Estimated by a model fitted to DFT

| crystal | functional | remark | ideal work of separation [J m⁻²] |
|---|---|---|---|
| MgCu2 (111) [Fd-3m]/Nb (110) [Im-3m] stack | ML-predicted r2SCAN+rVV10 | - | 3.5 |
| MgPd (110) [Pm-3m]/CdTe (110) [F-43m] stack | ML-predicted r2SCAN+rVV10 | this method failed a lab check: work of separation | 1.1 |
| CuAl2 (110) [I4/mcm]/CaZn2As2 (0001) [P-3m1] stack | ML-predicted r2SCAN+rVV10 | this method failed a lab check: work of separation | 1.3 |
| HfSiO4 (100) [I4_1/amd]/BaZnO2 (10-10) [P3_121] stack | ML-predicted r2SCAN+rVV10 | - | 1.8 |
| Rh (111)/Ga2O3 (11−20) (corundum type) interface | ML-predicted r2SCAN+rVV10 | this method failed a lab check: a work of adhesion's change between two substrates | 1.7 |
| PrMg2 (100) [Fd-3m]/CoSi (100) [P2_13] stack | ML-predicted r2SCAN+rVV10 | - | 3 |
| TaSi2 (10-10) [P6_422]/CaBr2 (110) [Pnnm] stack | ML-predicted r2SCAN+rVV10 | this method failed a lab check: work of separation | 0.6 |
| Nb2GaC (0001) [P6_3/mmc]/YSi2 (11-20) [P6/mmm] stack | ML-predicted r2SCAN+rVV10 | - | 3.5 |
| NbTe4 (110) [P4/mcc]/ScVO4 (101) [I4_1/amd] stack | ML-predicted r2SCAN+rVV10 | this method failed a lab check: work of separation | 0.4 |
| YSi2 (103) [I4_1/amd]/SrMg2Sb2 (0001) [P-3m1] stack | ML-predicted r2SCAN+rVV10 | this method failed a lab check: work of separation | 0.7 |
| Pt3Ge (101) [I4/mcm]/Ni (111) [Fm-3m] stack | ML-predicted r2SCAN+rVV10 | - | 3.7 |
| MgAg (100) [Pm-3m]/Tm (10-11) [P6_3/mmc] stack | ML-predicted r2SCAN+rVV10 | - | 2.5 |
| Fm-3m CrN(100) on F-43m CdS(110) | ML-predicted r2SCAN+rVV10 | - | 0.7 |
| I41md TaP(103) on R-3m Sb2Te3(0001) | ML-predicted r2SCAN+rVV10 | this method failed a lab check: work of separation | 0.6 |
| HfO2 (010) [Pbca]/AlInN2 (010) [Pmc2_1] [wurtzite (10-10)] stack | ML-predicted r2SCAN+rVV10 | - | 1.9 |
| I4/m Nb5Se4(110) on Fm-3m Li2S(111) | ML-predicted r2SCAN+rVV10 | this method failed a lab check: work of separation | 0.4 |
| NdHg (110) [Pm-3m]/Ba4As2O (001) [I4/mmm] stack | ML-predicted r2SCAN+rVV10 | this method failed a lab check: work of separation | 0.9 |
| V5Si3 (100) [I4/mcm]/KAs (001) [P2_12_12_1] stack | ML-predicted r2SCAN+rVV10 | this method failed a lab check: work of separation | 1.4 |
| Pm-3m VRh3(100) on Fm-3m Ni(100) | ML-predicted r2SCAN+rVV10 | - | 5.2 |
| Ti3Al (0001) [P6_3/mmc]/B13C2 (0001) [R-3m] stack | ML-predicted r2SCAN+rVV10 | - | 5.2 |
| Ti2AlN (10-10) [P6_3/mmc]/Ti3B4 (001) [Immm] stack | ML-predicted r2SCAN+rVV10 | - | 2.6 |
| Ag2SO4 (011) [Fddd]/NaYS2 (10-14) [R-3m] stack | ML-predicted r2SCAN+rVV10 | - | 1 |
| K3Bi (10-10) [P6_3/mmc]/InSe (0001) [P-6m2] stack | ML-predicted r2SCAN+rVV10 | - | 0.3 |
| BaPd (010) [Cmcm]/CdSe (110) [F-43m] stack | ML-predicted r2SCAN+rVV10 | this method failed a lab check: work of separation | 0.9 |